Machine-learning estimates, not calculations

When vacancy-assisted diffusion of substitutional Re on Ga sites in gallium(III) phosphide (-3 charge state) is calculated with surrogate r2SCAN meta-GGA, the migration barrier is 2.29 eV. We ran surrogate HSE06 hybrid DFT on vacancy-assisted diffusion of substitutional I on C sites in 3C-silicon carbide in F-43m (+1 charge state) and found that its migration barrier is 5.48 eV. When Ta migration by the interstitial mechanism in CaF2 in Fm-3m (fluorite-type, charge +3) is calculated with ML-r2SCAN meta-GGA, the migration barrier is 2.16 eV. We ran ML-estimated r2SCAN meta-GGA on Co migration by the interstitial mechanism in BN in P63/mmc (hexagonal, charge +1) and found that its migration barrier is 0.26 eV. When vacancy-assisted diffusion of substitutional Zn on Al sites in corundum aluminum oxide in R-3c (-3 charge state) is calculated with ML-estimated r2SCAN meta-GGA, the migration barrier is 2.44 eV. We ran ML-r2SCAN meta-GGA on Si migration by the interstitial mechanism in HfO2 in P21/c (monoclinic, charge 0) and found that its migration barrier is 2.23 eV. When Ti migration by the vacancy mechanism in ZnO in P63mc (wurtzite, on Zn's site, paired with a vacancy of Zn, charge 0) is calculated with surrogate r2SCAN meta-GGA, the migration barrier is 1.46 eV. When Be migration by the vacancy mechanism in YOF in R-3m (rhombohedral, on Y's site, paired with a vacancy of Y, charge -4) is calculated with ML-HSE06 hybrid DFT, the migration barrier is 2.41 eV. We ran estimated r2SCAN meta-GGA on Cr_i migration in gallium(III) nitride (+2 charge state) and found that its migration barrier is 1.56 eV. When Co_i migration in zinc(II) selenide (neutral) is calculated with ML-predicted r2SCAN meta-GGA, the migration barrier is 0.26 eV. We ran ML-estimated HSE06 hybrid DFT on Mo_i migration in tetragonal zirconium dioxide in P42/nmc (+6 charge state) and found that its migration barrier is 2.54 eV.